Neural-network predictions for known or invented materials:

When a (010)-oriented NaTa₁₇CuZr₃₆Ge₅ surface in No. 1 is calculated with ML-RPBE, the H adsorption energy (RPBE) is -0.96 eV. We ran ML-DFT-r2SCAN on a (11-22)-oriented Cr₄GaSnN₂ surface in No. 187 and found that its adsorption energy E_ads of H at the r2SCAN level is -0.35 eV. We ran an ML model of the study of adsorption in HSE06+D4 (starting from r2SCAN's structures) on the (11-20) surface of ScAsO3 in R3m and found that its adsorption energy ΔE_H calculated with HSE06+D4 is 0.66 eV. When a (110)-oriented SrGeN₂ surface in No. 61 is calculated with an ML model of the study of adsorption in HSE06+D4 (starting from r2SCAN's structures), the E_ads of NH₃ (HSE06+D4) is -1.28 eV. When the (001) surface of DyOsB2 in Pnma is calculated with ML-RPBE, the *HCOO adsorption energy ΔE from RPBE is -3.03 eV. We ran an ML model of the study of adsorption in HSE06+D4 (starting from r2SCAN's structures) on the (010) surface of C10H18N2O7 in Pc and found that its E_ads of OH (HSE06+D4) is 1.61 eV. We ran ML-RPBE on a (100)-oriented GdAl₄Zn₄ surface in No. 217 and found that its O adsorption energy (RPBE) is -1.60 eV. When a (011)-oriented PtZrSe surface in No. 14 is calculated with ML-RPBE, the N adsorption energy (RPBE) is -0.08 eV. When a (112)-oriented Y₂AgGa₈ surface in No. 123 is calculated with ML-RPBE, the H adsorption energy (RPBE) is 0.07 eV. When a (001)-oriented Cr₃ReIr₂ surface in No. 107 is calculated with ML-RPBE, the C adsorption energy (RPBE) is 1.07 eV. We ran an ML model of the study of adsorption in HSE06 (starting from r2SCAN+rVV10's structures) on a (12-1)-oriented KFe₄(PO₄)₃ surface in No. 15 and found that its E_ads(S) from HSE06 is -0.12 eV. We ran ML-RPBE on a (101)-oriented HoCo₂Ge₂ surface in No. 139 and found that its H adsorption energy (RPBE) is -0.46 eV. We ran ML-BEEF-vdW, on RPBE's structures on the (110) surface of LuHf3As4 in Pm-3m and found that its BEEF-vdW hydrogen adsorption energy E_ads is -0.42 eV. When a (311)-oriented surface of tungsten digermanide (WGe₂) in No. 70 is calculated with ML-RPBE, the *CH₃ adsorption energy ΔE from RPBE is 0.53 eV. When a (110)-oriented Pt₃Ga₄ surface in No. 12 is calculated with ML-RPBE, the N adsorption energy (RPBE) is 1.39 eV. When a (113)-oriented La₅GeFe surface in No. 123 is calculated with ML-RPBE, the H adsorption energy (RPBE) is -0.74 eV. When a (0001)-oriented Zr₁₄Ta₅Ge₉C₃ surface in No. 156 is calculated with an ML model of the study of adsorption in HSE06+D4 (starting from r2SCAN's structures), the adsorption energy ΔE_H calculated with HSE06+D4 is -1.51 eV. When a (210)-oriented Lu₆Mo₂CrFe₉ surface in No. 62 is calculated with ML-RPBE, the N adsorption energy (RPBE) is -1.94 eV. We ran ML-DFT-r2SCAN on the (114) surface of TaPO5 in P-4m2 and found that its adsorption energy E_ads of H at the r2SCAN level is 0.16 eV. When a (001)-oriented Ca₈Sn₅ surface in No. 62 is calculated with ML-RPBE, the Cl adsorption energy (RPBE) is -2.59 eV. When a (012)-oriented Y₂Mg₄C₃Se surface in No. 11 is calculated with ML-RPBE, the H adsorption energy (RPBE) is -0.76 eV. When a (110)-oriented Ta₃W₂Se₃ surface in No. 225 is calculated with an ML model of the study of adsorption in HSE06 (starting from r2SCAN's structures), the E_ads(O) from HSE06 is -1.24 eV. When a (101)-oriented Ti₂Ta₂C₃ surface in No. 12 is calculated with ML-RPBE, the O adsorption energy (RPBE) is -2.15 eV. When a (100)-oriented LaPtAu surface in No. 62 is calculated with an ML model of the study of adsorption in HSE06+D4 (starting from r2SCAN's structures), the adsorption energy ΔE_H calculated with HSE06+D4 is -0.45 eV.